MnPd$_{5}$Ni in P4/mmm, no. 123
functional: ML-r2SCAN meta-GGA
highest plasma frequency: 5.25 eV

NbHfSi in P2$_{1}$/m, no. 11
functional: ML-r2SCAN meta-GGA
highest plasma frequency: 4.14 eV

La$_{12}$Ni$_{5}$Ga in Immm, no. 71
functional: ML-r2SCAN meta-GGA
highest plasma frequency: 2.19 eV

Sc$_{4}$Ir$_{3}$Ga in I4/mmm, no. 139
functional: ML-r2SCAN meta-GGA
highest plasma frequency: 3.71 eV

La$_{4}$Zn$_{3}$Sn in R$\bar{3}$m, no. 166
functional: ML-r2SCAN meta-GGA
highest plasma frequency: 2.74 eV

Na3Co4AgTe12S4 in R-3m
functional: ML-r2SCAN meta-GGA
highest plasma frequency: 1.98 eV

In$_{2}$MnIr$_{5}$B$_{2}$ in P4/mbm, no. 127
functional: ML-r2SCAN meta-GGA
highest plasma frequency: 4.42 eV

V$_{3}$GaNiSe$_{8}$ in P4/mmm, no. 123
functional: ML-r2SCAN meta-GGA
highest plasma frequency: 0.89 eV

Zr2TaTiNb2W2 in P4mm
functional: ML-r2SCAN meta-GGA
highest plasma frequency: 5.96 eV

TmRuB$_{2}$ in Pnma, no. 62
functional: ML-r2SCAN meta-GGA
highest plasma frequency: 2.41 eV

Rh$_{6}$InTe$_{2}$ in P$\bar{6}$2m, no. 189
functional: ML-r2SCAN meta-GGA
highest plasma frequency: 2.94 eV

Sr$_{2}$Ca$_{2}$YGa$_{4}$H$_{3}$ in P$\bar{4}$m2, no. 115
functional: ML-r2SCAN meta-GGA
highest plasma frequency: 2.85 eV

Sc$_{6}$Sb$_{2}$AsTe$_{3}$ in C2/m, no. 12
functional: ML-r2SCAN meta-GGA
highest plasma frequency: 3.18 eV

SrPt2AuSn2 in P-3m1
functional: ML-r2SCAN meta-GGA
highest plasma frequency: 6.72 eV

Ca$_{2}$Pd$_{3}$NiSi$_{4}$ in P$\bar{4}$m2, no. 115
functional: ML-r2SCAN meta-GGA
highest plasma frequency: 5.80 eV

Hf$_{3}$Ir$_{4}$Ru$_{3}$Au$_{2}$ in P$\bar{3}$m1, no. 164
functional: ML-r2SCAN meta-GGA
highest plasma frequency: 4.28 eV